Estimates, from a fitted model

For each compound: ML-estimated volume per atom [Å^3]; ML-estimated Debye temperature [K]; ML-estimated bulk modulus B [GPa]
WTaNaO₆: 12.6 390 111
Ni₂Ti₆H₁₃NCl₂O₁₁: 10.5 448 47.6
YbNdS3: 23 273 82
CaLuSe2Br: 28 203 35.0
Ir₃Gd: 17.3 201 200
V2CeO7: 15.3 328 53
NaCu₄S₃: 16.4 256 58
ZnGeTeS₆ (No. 163): 23 241 31.3
Sr₇INF₄ (No. 33): 26 231 38.4
Hf₃Ge₄Ir₄: 16.1 281 202
AgLiO₃Rb₅Se₃: 27 169 21.7
O₀.₅₈As₀.₄₂Se: 23 174 15.1
FeC₂O₆: 12.1 394 33.4
VRb₃FO₈: 16.9 242 27.1
Y₂CaSe₄: 27 242 58
antimony pentafluoride: 15.1 234 14.2
Al₀.₇₅B₀.₂₅N: 9.5 987 225
Cl₃CuH₄NaO₂: 13.8 275 23.0
K2CuO2: 18.2 298 43.9
TaP₃: 15.8 468 144
Bi₂Ti₂Na₂S: 24 174 41.6
Sr₂IF₃: 21 247 42.5
Hg3WO6: 14.6 181 72
Lu₅Ag₂Te₂: 25 185 68
Re₂N₂YF₉: 15.1 242 32.4
VRbAsO₅ (No. 33): 15.2 364 54
Ni₂C₅Br₄O₂: 22 176 13.5
MnGa4B2N: 12.6 419 118
SrMn2P4O14: 12.1 467 68
K₂P₂PdO₇: 15.3 309 35.6
ZnAl₄P₄Se: 21 434 81
Sr0.96Na0.04Zn: 32 198 26.6